Estimated by a model fitted to DFT

At the estimated r2SCAN+rVV10 level, a hexagonal AuSn(101̄0)/cubic ZnTe(100) stack (remark: this method failed a lab check: work of separation) shows an interface separation energy of 0.62 J m⁻².
According to estimated r2SCAN+rVV10, a tetragonal TiAl₃(112)/tetragonal Ta₅Si₃(101) stack has an interface separation energy of 3.67 J m⁻².
According to estimated r2SCAN+rVV10, a hexagonal Hf(0001)/monoclinic TaSb₂(101̄) stack has an interface separation energy of 2.43 J m⁻².
At the estimated r2SCAN+rVV10 level, a hexagonal Re(0001)/orthorhombic Ir₂Si(001) stack shows an interface separation energy of 4.38 J m⁻².
According to estimated r2SCAN+rVV10, a cubic LaBi(100)/orthorhombic Si₂CN₄(100) stack (remark: this method failed a lab check: work of separation) has an interface separation energy of 1.02 J m⁻².
According to estimated r2SCAN+rVV10, an orthorhombic TiGe₂(111)/cubic Pd(100) stack has an interface separation energy of 3.66 J m⁻².
According to estimated r2SCAN+rVV10, Pm-3m Cu3Au(100) on P-3m1 La2O3(01-11) (remark: this method failed a lab check: work of separation) has an interface separation energy of 1.12 J m⁻².
At the estimated r2SCAN+rVV10 level, a hexagonal Ti₃Al(101̄0)/cubic Ni(111) stack shows an interface separation energy of 4.71 J m⁻².
According to estimated r2SCAN+rVV10, a cubic FeCo(110)/cubic TmMg(100) stack has an interface separation energy of 3.23 J m⁻².
According to estimated r2SCAN+rVV10, a cubic ScPt(110)/orthorhombic Rb₂P₃(001) stack (remark: this method failed a lab check: work of separation) has an interface separation energy of 0.41 J m⁻².
At the estimated r2SCAN+rVV10 level, P63/mmc ZrNi3(10-10) on C2/m TaAs2(20-1) shows an interface separation energy of 3.5 J m⁻².
According to estimated r2SCAN+rVV10, Fm-3m YSe(100) on Fm-3m LaSb(100) has an interface separation energy of 0.77 J m⁻².
According to estimated r2SCAN+rVV10, a W(100) (Im3̄m)/cubic AlSb(100) stack (remark: this method failed a lab check: work of separation) has an interface separation energy of 3.4 J m⁻².
At the estimated r2SCAN+rVV10 level, an orthorhombic Sr₃As₄(110)/cubic LiBr(100) stack shows an interface separation energy of 0.41 J m⁻².
At the estimated r2SCAN+rVV10 level, Na(110) on IrSi(011) (remark: this method has passed no lab check, and failed one on pairs that react) shows a work of interfacial separation per unit area of 1.64 J m⁻².
According to estimated r2SCAN+rVV10, Pm-3m VTc(111) on I-42d SiO2(110) (remark: this method failed a lab check: work of separation) has an interface separation energy of 2.51 J m⁻².
At the estimated r2SCAN+rVV10 level, a rhombohedral MgAl₂Se₄(0001)/orthorhombic BaCu₂S₂(101) stack shows an interface separation energy of 0.25 J m⁻².
At the estimated r2SCAN+rVV10 level, P-6m2 MoP(0001) on R3m MoS2(0001) (remark: this method failed a lab check: work of separation) shows an interface separation energy of 2.44 J m⁻².
At the estimated r2SCAN+rVV10 level, P63/mmc MnSb(10-10) on P6/mmm HfB2(0001) shows an interface separation energy of 2.96 J m⁻².
According to estimated r2SCAN+rVV10, a cubic YAg(110)/tetragonal PtS(101) stack (remark: this method failed a lab check: work of separation) has an interface separation energy of 2.81 J m⁻².
According to estimated r2SCAN+rVV10, an orthorhombic ZrGe₂(010)/orthorhombic Cs₂Se₃(010) stack (remark: this method failed a lab check: work of separation) has an interface separation energy of 0.36 J m⁻².
According to estimated r2SCAN+rVV10, R-3 Ba2BiSbO6(10-14) on R-3m KLuS2(10-14) has an interface separation energy of 0.89 J m⁻².
At the estimated r2SCAN+rVV10 level, a hexagonal Ho(101̄1)/tetragonal TbVO₄(100) stack (remark: this method failed a lab check: work of separation) shows an interface separation energy of 2.63 J m⁻².
According to estimated r2SCAN+rVV10, an orthorhombic Sr₂PdO₃(001)/cubic ThO₂(110) stack has an interface separation energy of 1.47 J m⁻².
According to estimated r2SCAN+rVV10, P63/mmc Hf(10-10) on Fm-3m ThN(100) has an interface separation energy of 2.56 J m⁻².
At the estimated r2SCAN+rVV10 level, a hexagonal Ta₂AlC(0001)/tetragonal Sr₂Nb₅O₉(001) stack shows an interface separation energy of 2.15 J m⁻².
At the estimated r2SCAN+rVV10 level, Pnma NiSi(011) on P63/mmc Lu(10-10) shows an interface separation energy of 3.8 J m⁻².
At the estimated r2SCAN+rVV10 level, Im-3m Cr(100) on P-6m2 WC(11-20) shows an interface separation energy of 4.54 J m⁻².
At the estimated r2SCAN+rVV10 level, Fm-3m Co(100) on P-3m1 SrMg2Bi2(10-11) (remark: this method failed a lab check: work of separation) shows an interface separation energy of 1.45 J m⁻².
According to estimated r2SCAN+rVV10, a cubic YNi₂(110)/cubic LaMg(110) stack has an interface separation energy of 2.86 J m⁻².
According to estimated r2SCAN+rVV10, Cd(0001) on ZrN(110) (remark: this method has passed no lab check, and failed one on pairs that react) has a work of interfacial separation per unit area of 2.01 J m⁻².
At the estimated r2SCAN+rVV10 level, a rhombohedral Ba₃V₂O₈(0001)/hexagonal Si₃N₄(101̄0) stack shows an interface separation energy of 1.83 J m⁻².